These calculated values have been blurred a little, so none is exact

| Compound | Space group | System | Functional | Remark | Result |
|---|---|---|---|---|---|
| Hf0.5Zr0.5O2 in hafnia's polar orthorhombic form, with Hf and Zr in alternate (001) planes | - | carbon on the oxygen site paired with carbon on the oxygen site | approximate HSE06 | a level of C_O–C_O may be missing | ε(+4/+2) above the valence band maximum 2.5 eV |
| o-HfO2 | Pca21 | first-neighbour pair formed by the V_O defect and the O monovacancy | approximate HSE06 | - | E(+2/+1) − E_VBM 3.75 eV |
| 4H-SiC | P63mc | carbon vacancy beside titanium replacing a silicon atom | approximate HSE06 | - | energy of the 0/-1 transition above the valence band top 2.39 eV |
| monoclinic ZrO2 | P21/c | Al occupying one Zr site and the V_O defect side by side | approximate HSE06 | - | transition level above valence band (+2/+1) 0.61 eV |